| crystal | symmetry | theory | remark | estimated E_gap [eV] |
|---|---|---|---|---|
| NdSnF4 | P21/c | ML-r²SCAN | 4f levels left out | 1.71 |
| RbCeC2O6 | C2/c | ML-r2SCAN+rVV10 | - | 1.19 |
| Zn5Au2Mn | P3m1 | ML-r²SCAN | - | 0.00 |
| Ir3LaB2 | Fmm2 | ML-r²SCAN | - | 0.00 |
| Y2ScMg6 | P6/mmm | ML-r²SCAN | - | 0.00 |
| RhAg2Nb2Mn4LiF24 | P-1 | ML-r²SCAN | - | 1.43 |
| Y3V3BPd2 | R-3m | ML-r²SCAN | - | 0.00 |
| Tb9Ge5Te3O6 | P-3 | ML-r2SCAN+rVV10 | 4f levels left out | 0.00 |